1. Ba$_{2}$S$_{6}$ScTa [R$\bar{3}$m]: ML-r²SCAN+rVV10 and r²SCAN electron Fröhlich coupling constant 1.14
2. Ba2TeS [R-3m]: ML-r²SCAN+rVV10 and r²SCAN electron Fröhlich coupling constant 1.91
3. AgInOSe [Cc]: ML-r²SCAN+rVV10 and r²SCAN electron Fröhlich coupling constant 0.44
4. AgScSrTe$_{3}$ [P2$_{1}$/m]: ML-r²SCAN+rVV10 and r²SCAN electron Fröhlich coupling constant 1.08
5. CdO$_{6}$Sr$_{2}$U [P2$_{1}$/c]: ML-r2SCAN electron Fröhlich coupling constant 12.3
6. In$_{2}$S$_{6}$Zn$_{3}$ [R3]: ML-r2SCAN electron Fröhlich coupling constant 0.68
7. As$_{2}$CaGe$_{2}$ [Cm]: ML-r²SCAN+rVV10 and r²SCAN electron Fröhlich coupling constant 0.278
8. CaAs2O4 [P2/m]: ML-r²SCAN+rVV10 and r²SCAN electron Fröhlich coupling constant 2.86
9. La$_{2}$STe$_{2}$ [Cmc2$_{1}$]: ML-r²SCAN+rVV10 and r²SCAN electron Fröhlich coupling constant 1.27
10. O$_{4}$RaZn$_{3}$ [Pnma]: ML-r2SCAN electron Fröhlich coupling constant 1.56
11. MgO$_{2}$V [I4$_{1}$/amd]: ML-r2SCAN electron Fröhlich coupling constant 1.09
12. TmHgS2 [Pnma]: ML-r2SCAN electron Fröhlich coupling constant 1.82
13. AlGdS$_{3}$ [Pna2$_{1}$]: ML-r2SCAN electron Fröhlich coupling constant 6.0
14. Cd$_{3}$HgNi$_{12}$Te$_{16}$ [P$\bar{4}$3m]: ML-r2SCAN electron Fröhlich coupling constant 0.328
15. O$_{5}$SeSr$_{2}$ [I4mm]: ML-r2SCAN electron Fröhlich coupling constant 3.33
16. BeGeSe$_{2}$ [Pmc2$_{1}$]: ML-r²SCAN+rVV10 and r²SCAN electron Fröhlich coupling constant 0.44
17. Ag$_{3}$NaO$_{2}$ [Ibam]: ML-r2SCAN electron Fröhlich coupling constant 0.81
18. LiNaLaTaO5 [P4/nmm]: ML-r2SCAN electron Fröhlich coupling constant 3.24
19. AlFO$_{4}$SiSr [C2/c]: ML-r2SCAN electron Fröhlich coupling constant 2.57
20. La5(PO4)3Br [P63/m]: ML-r2SCAN electron Fröhlich coupling constant 5.2
21. Bi$_{2}$Te$_{3}$ [R$\bar{3}$m]: ML-r²SCAN+rVV10 and r²SCAN electron Fröhlich coupling constant 0.276
22. Bi$_{4}$PbSe$_{7}$ [P$\bar{3}$m1]: ML-r²SCAN+rVV10 and r²SCAN electron Fröhlich coupling constant 0.55
23. B$_{6}$BiO$_{18}$RhSr$_{6}$ [C2/c]: ML-r2SCAN electron Fröhlich coupling constant 8.6
24. BrMgN [Pmmn]: ML-r²SCAN+rVV10 and r²SCAN electron Fröhlich coupling constant 2.46